Estimated by a model fitted to DFT

Q: What does estimated HSE06 hybrid DFT give for a pair made of a vanadium interstitial defect and a substitutional As impurity at the Al site in sapphire (Al2O3) (remark: shallow levels aren't counted)?
A: The (+/0) thermodynamic transition level above the valence band edge is 5.12 eV.

Q: What does surrogate HSE06 give for a single Be interstitial directly beside an extra N atom between lattice sites in monoclinic HfO2 [P21/c] (remark: shallow levels aren't counted)?
A: The ε(+5/+4) above the valence band maximum is 0.73 eV.

Task: estimate the ML-HSE06 result for a complex of a P_Zr substitution and Y on the Zr site in Hf0.5Zr0.5O2 in hafnia's polar orthorhombic form, with Hf and Zr in alternate (001) planes (remark: shallow levels aren't counted).
Answer: ε(-2/-4) above the valence band maximum 5.07 eV

Q: What does estimated HSE06 give for substitutional Ge on the Zr site immediately neighbouring Sn substituting for Zr in monoclinic ZrO2 (remark: shallow levels aren't counted)?
A: The 0/-2 charge-state transition energy above the VBM is 3.73 eV.

Q: What does estimated HSE06 give for the 1NN complex of As at a site normally held by O with a single N atom replacing O in bixbyite Y2O3 (remark: shallow levels aren't counted)?
A: The +4/+2 thermodynamic level (from VBM) is 1.72 eV.

Task: estimate the surrogate HSE06 result for interstitial Ga next to interstitial Li in α-GaN (remark: shallow levels aren't counted).
Answer: thermodynamic charge transition level (+2/0) from the valence band 2.95 eV

Q: What does estimated HSE06 give for one Sn atom in place of a host Si atom in the first coordination shell of Cu substituting for Si in α-quartz SiO2 (remark: shallow levels aren't counted)?
A: The +1/0 level, VBM-referenced is 0.28 eV.

Q: What does surrogate HSE06 give for As occupying one Si site next to the Sn-on-C substitution in 4H-SiC (remark: shallow levels aren't counted)?
A: The transition level above valence band (+2/+1) is 0.18 eV.